compound	theory	smallest cross-interface atomic separation [Å]
SrHfO₃ (010) [Pnma]/Li₂S (110) [Fm-3m]	ML-r2SCAN+rVV10	1.93
Ni₃Sn₄ (100) [C2/m]/PbSe (100) [Fm-3m]	ML-r2SCAN+rVV10	2.29
Fm-3m BaSe(100) on Fd-3m SrPd2(111)	ML-r2SCAN+rVV10	2.63
Ca₃WO₆ (10-1) [P2₁/c]/Si₂N₂O (110) [Cmc2₁]	ML-r2SCAN+rVV10	1.62
MoTe₂ (001) [P2₁/m]/ScAl₃ (100) [Pm-3m]	ML-r2SCAN+rVV10	2.81
Fm-3m CaF2(110) on Fddd TiSi2(001)	ML-r2SCAN+rVV10	2.01
FeAs₂ (101) [Pnnm]/Sb₂Te₃ (0001) [R-3m]	ML-r2SCAN+rVV10	2.67
F-43m AlAs(100) on F-43m GaP(100)	ML-r2SCAN+rVV10	2.36
IrAs₃ (100) [Im-3]/Sr₂TiO₄ (001) [I4/mmm]	ML-r2SCAN+rVV10	1.82
NbSe₂ (0001) [P6₃/mmc]/Bi₂O₂Se (103) [I4/mmm], fit 2	ML-r2SCAN+rVV10	3.13
Ag (100) [Fm-3m]/BaTe (100) [Fm-3m]	ML-r2SCAN+rVV10	2.97
Pm-3m YZn(100) on C2/c Ba2ZnO3(001)	ML-r2SCAN+rVV10	2.11
TbAsO₄ (110) [I4₁/amd]/TaON (11-1) [P2₁/c]	ML-r2SCAN+rVV10	2.07
I4/mcm Ta2Ni(101) on P213 OsSi(110)	ML-r2SCAN+rVV10	2.31
Sc₅Ge₃ (10-10) [P6₃/mcm]/Sb₂Te (0001) [P-3m1]	ML-r2SCAN+rVV10	2.69
Pnma SrZnO2(101) on P-421m BaSe3(100)	ML-r2SCAN+rVV10	2.38
F-43m InP(110) on Fm-3m Th(111)	ML-r2SCAN+rVV10	2.82
Ru₇B₃ (0001) [P6₃mc]/Cu₂GeTe₃ (101) [Imm2]	ML-r2SCAN+rVV10	2.45
Nb₃Al₂C (110) [P4₁32]/PbS (111) [Fm-3m]	ML-r2SCAN+rVV10	2.30
P21/c La2SiO5(010) on Fm-3m Au(111), fit 3	ML-r2SCAN+rVV10	2.26
F-43m ZnTe(110) on Fm-3m HfN(100)	ML-r2SCAN+rVV10	2.77
TbPO₄ (110) [I4₁/amd]/PbZrO₃ (100) [Pbam]	ML-r2SCAN+rVV10	2.13
AlF₃ (01-12) [R-3c]/SnCu₃ (110) [Pm-3m]	ML-r2SCAN+rVV10	2.24
RuGa₂ (111) [Fddd]/PrHg (100) [Pm-3m]	ML-r2SCAN+rVV10	2.82